* LaSc$_{0.5}$Al$_{0.5}$O$_3$/LaScO$_3$ (substrate: NaNbO$_3$(001)): an ML model of a dielectric-dependent hybrid+SOC (remark: this method failed a lab check) hole barrier from the first layer into the second -0.17 eV
* orthorhombic Al$_2$Ba$_5$S$_8$ (space group Cmce): ML-r²SCAN+rVV10 mean electron effective mass 0.95 electron masses